Learned estimates of DFT results for materials that may not exist:

ML-r2SCAN and r2SCAN+rVV10 run on CdSeTe4Zn4 (Imm2) finished: electronic polarisability = 44.7 Å³ per formula unit
ML-HSE06 run on BiH3 (P-1) finished: electronic polarisability = 7.0 Å³ per formula unit
ML-r2SCAN+rVV10 and HSE06 run on C10H8MnN6O4Se2 (P-1) finished: electronic polarisability = 38.5 Å³ per formula unit
ML-HSE06 run on Ba4Co3CuO4S12Sn4 (P-1) finished: electronic polarisability = 74 Å³ per formula unit